Output of a DFT surrogate for materials that may not exist (not simulated directly)

Task: estimate the ML-r²SCAN result for Ag2HfP2O8 (P-3).
Answer: enthalpy of formation -2.27 eV atom⁻¹

Task: estimate the ML-r²SCAN result for V12Ho2P7 (P-6).
Answer: ωp 1.35 eV

Task: estimate the ML-r²SCAN with HSE06 band edges result for a Na_Sb center in LiNa2Sb (P6_3/mmc) (remark: further charges may be stable).
Answer: (+1/0) CTL above the VBM 0.70 eV

Task: estimate the ML-r²SCAN result for Au4AgGa11Zn4Hf3 (I-4).
Answer: ωp 3.28 eV

Task: estimate the ML-r²SCAN result for AuGa (I4/mmm).
Answer: ωp 7.85 eV

Q: What does ML-r²SCAN+rVV10 give for the (100) surface plane of Ag2O3 (P2_1/c)?
A: The ionization potential is 6.73 eV.

Q: What does ML-r²SCAN with HSE06's shift give for melt-quenched amorphous Hf0.68W0.26Ti0.06O2.26 (remark: a learned potential made the glass; this method failed a lab check)?
A: The estimated optical band gap (Tauc) is 4.12 eV.

Q: What does ML-DD-RSH-CAM give for Li on Mg's site in MgSiO3 (Pbca) (remark: further charges may be stable)?
A: The (0/−1) CTL above the VBM is 2.95 eV.

Q: What does ML-r²SCAN give for Tc on top of amorphous HfO2 (remark: a learned potential made the glass)?
A: The unrelaxed work of separation is 2.63 J/m2.

Q: What does ML-r²SCAN+rVV10 give for the PtTe/SnSe2 monolayer junction?
A: The unrelaxed work of separation W_sep is 0.31 J/m2.

Q: What does ML-r²SCAN with HSE06 band edges give for the PdGa5/c-BN(001) interface (remark: this method failed a lab check)?
A: The n-SBH is 3.22 eV.

Task: estimate the ML-r²SCAN+rVV10 with HSE06 band edges result for P-4m2 AlGaAs2(112) [zincblende (110)] on Fdd2 Sr3As4(110).
Answer: valence band offset of the film with respect to the substrate -0.27 eV

Task: estimate the ML-r²SCAN with HSE06 band edges result for the Pd2Si/SiGe(100) interface (remark: this method failed a lab check).
Answer: n-SBH 0.76 eV

Task: estimate the ML model of a dielectric-dependent hybrid + spin-orbit coupling result for the β-Al1.5In0.25Ga0.25O3/β-(Al0.375Ga0.625)2O3 interface, pseudomorphic on β-Al0.75Ga1.25O3(010) (remark: this method failed a lab check).
Answer: conduction band offset of the second layer with respect to the first layer -0.15 eV

Task: estimate the ML-r²SCAN result for the (01-11) surface plane of Ga2MgH2 (P-3m1).
Answer: WF 4.10 eV

Task: estimate the ML-RPBE result for the (10-12) surface of HfTiW2C4 (P-3m1).
Answer: OH adsorption energy (RPBE) -1.36 eV

Task: estimate the ML-r²SCAN result for the (0001) surface plane of RbSbAs2O8 (P-3) (from the bulk band edges).
Answer: ionization potential 6.23 eV

Task: estimate the ML-HSE06 result for Li2CuAs (P4/nmm).
Answer: estimated band gap Eg 0.79 eV

Q: What does ML-r²SCAN give for Ga2Mg2Se4S (P-3m1)?
A: The shear modulus G is 18.9 GPa.

Q: What does ML-r²SCAN give for melt-quenched amorphous SiYLaOxNy (Si:Y:La = 72:19:9, O:N = 68:32) (remark: a learned potential made the glass)?
A: The low-frequency dielectric constant is 10.2.

Q: What does ML-PBEsol give for SnBi2 (P-3m1)?
A: The shear modulus G is 19.6 GPa.

Task: estimate the ML-r²SCAN+rVV10 result for the Ru(10-11)/GaS monolayer junction.
Answer: unrelaxed work of separation W_sep 1.32 J/m2

Task: estimate the ML-HSE06 result for a Sn_La center in ScLa3O6 (R-3) (remark: further charges may be stable).
Answer: (+1/0) CTL above the VBM 3.40 eV

Task: estimate the ML-HSE06 result for amorphous Si89La11 oxynitride with 22% N (remark: a learned potential made the glass).
Answer: estimated energy gap including band tails 4.66 eV